Estimated by a model fitted to DFT

Compound, Functional, Remark, Work of interfacial separation [J/m2]
film of LiC(101) on YOF(01-12), ML-predicted r2SCAN+rVV10, -, 0.7
film of SrAg5(10-10) on tetragonal GeO2(100), ML-predicted r2SCAN+rVV10, this method failed a lab check: work of separation, 1.4
film of TiC(100) on TiSi2(001) (Cmcm), ML-predicted r2SCAN+rVV10, -, 2.3
film of ThCu2P2(0001) on Li2S(111), ML-predicted r2SCAN+rVV10, -, 1.1